Machine-learning estimates for materials that may not exist (not calculations).

ML-r2SCAN run on orthorhombic ordered IrSn0.5Si0.5 (Pmmn) finished: ωp = 5.77 eV
ML-r2SCAN run on triclinic NiCd2P2O8 (P-1), (001)-oriented surface, from the bulk band edges finished: ionisation energy = 7.03 eV
ML-r2SCAN+D3 run on amorphous selenium-sulfur (18 at.% Se and 82 at.% S) (remark: a learned potential made the glass) finished: estimated Eg excluding tail states = 2.36 eV
an ML model of a dielectric-dependent hybrid+SOC run on interface of NaTaO3 with BiScO3 on a (001) SrTiO3 substrate (remark: this method failed a lab check) finished: conduction band offset of the second layer with respect to the first layer = 0.27 eV
ML-r2SCAN run on Te7VSe8 (P-4) finished: estimated energy band gap = 0.41 eV
ML-HSE06+SOC run on In0.4375Ga0.5625As/In0.125Al0.875As0.6875Sb0.3125 on GaAs(001) (remark: this method failed a lab check) finished: valence band offset of the first layer with respect to the second layer = 0.01 eV
ML-r2SCAN+rVV10 run on Pnma PtSi(101) on I4/mcm Ba3SiO5(001) (remark: this method failed a lab check) finished: ideal work of separation (W_sep) = 1.29 J/m2
ML-r2SCAN with HSE06 band edges run on interface between AuSn and SiGe (110) (remark: this method failed a lab check) finished: Schottky barrier Φn = 0.84 eV
ML-r2SCAN and r2SCAN+rVV10 run on orthorhombic SnHgBaSe4 (Ama2) finished: electronic contribution to the dielectric constant = 6.46
ML-r2SCAN run on orthorhombic ordered Ba2.5Sr1.5Pt (Ibam) finished: estimated energy band gap = 0.00 eV
ML-r2SCAN run on hexagonal SnAgPr (P63mc) (remark: 4f levels left out) finished: estimated energy band gap = 0.00 eV
ML-r2SCAN+rVV10 run on Si18H14ClF3O2 (P21) finished: valence-band hole effective mass = 2.35 m_e